Rb2NaGaF6 in Fm-3m, #225, point defect F_i, in the growth limit that most favours this defect
functional: ML-r²SCAN with HSE06 band edges
remark: further charges may be stable
formation energy at the VBM for charge state +1: 1.04 eV